Neural-network predictions for known or invented materials (not first-principles results).

Crystal & Space group & Case & Method & Remark & Result \\
\hline
Nb4Al2PtO15 & Cc & - & ML-HSE06 & - & predicted E$_g$ 3.1 eV \\
amorphous As20Sb12Al6Se45Te17 & - & - & ML-r2SCAN+D3 & a learned potential made the glass & formation energy -0.1 eV/atom \\
CdTiO3 & Pnma & (100) surface & ML-r2SCAN & - & surface energy σ 1.1 J m-2 \\
Rh(001)/Al-ended γ-LiAlO2-structured LiAlO$_2$(101) stack & - & - & ML-r2SCAN+rVV10 with HSE06 band edges & - & n-SBH 3.5 eV \\
Fe$_7$Te$_2$I$_{10}$ & C2/m, #12 & - & ML-r2SCAN+U+rVV10 & - & predicted E$_g$ 1.3 eV \\
amorphous 92.9SiO$_2$·5.1TiO$_2$·2Al$_2$O$_3$ & - & - & ML-r2SCAN & a learned potential made the glass & static dielectric constant 4.1 \\
body-centered cubic vanadium & - & dilute Ni dopant & ML-r2SCAN & - & solution enthalpy referenced to the pure solute element -0.5 eV \\
UOI4 & I4/m & - & ML-r2SCAN & - & shear modulus 7 GPa \\
junction between Al$_{0.0625}$Ga$_{0.9375}$As$_{0.9375}$Sb$_{0.0625}$ and Ge grown on InP(001) & - & - & ML-HSE06 with spin–orbit coupling & this method failed a lab check & valence band discontinuity ΔE$_v$ (positive if higher in Al$_{0.0625}$Ga$_{0.9375}$As$_{0.9375}$Sb$_{0.0625}$) -0.5 eV \\
Sr2Nb4O7 & I4/mmm & (001) surface & ML-r2SCAN & - & electron work function 2.0 eV \\
a-Ge$_{17}$As$_{19}$Se$_{29}$S$_{35}$ & - & - & ML-r2SCAN+rVV10 & a learned potential made the glass & formation energy -0.1 eV/atom \\
ZrPdPtCa & I$\bar{4}$m2, #119 & - & ML-r2SCAN & - & incompressibility 109 GPa \\